Estimates, from a fitted model

For each compound: ML-estimated band gap [electron volts]; ML-estimated bulk modulus [gigapascals]; ML-estimated volume per atom [Å³]; ML-estimated characteristic Debye temperature [kelvins]
Mg0.03Mn0.97GeN2: 2.64 160 12.03 540
SrMn2HoO6: 1.22 160 11.14 490
Ba2Nb4Co3Sb3O21: 2.22 100 12.84 410
Y2Nb2Tl2PbO12: 2.77 130 13.42 360
CdGa0.06Bi0.94BrO2: 2.88 47 19.53 200
Cu1.81Ni0.19O: 2.41 120 12.50 200
TlHS: 2.10 15 21.5 120
Mg2In2Se5: 2.11 39 25.8 210
P2PdS6: 1.65 18 22.2 210
Cu7GeS5I: 1.74 71 18.18 270
Cr2S2.6Te0.4 (P21/m, #11): 0.85 67 17.49 340
BaNa4(BO3)2: 4.94 56 12.81 390
Mn(BiO2)2 (P42/mbc, #135): 2.20 54 16.22 240
Ba2ZnTeO6: 3.66 130 13.65 380
Hg3In3AgSe8: 1.07 40 27.2 150
CaS0.95Se0.05: 4.40 62 23.2 430
Al0.003Ga0.997As: 1.44 74 22.6 340
CsIr0.46Mo1.54O6: 1.52 37 17.35 230
Sm3Ga5RuO14: 2.45 150 12.20 440
Hg3LaO13V4: 2.17 120 13.22 330
Co9.75Fe0.25Ge3O16: 2.94 180 10.20 520
SiO1.5Se0.5: 5.42 29 17.54 360
GdZn3As3: 0.53 63 21.2 280
KRhS2: 1.45 72 20.1 330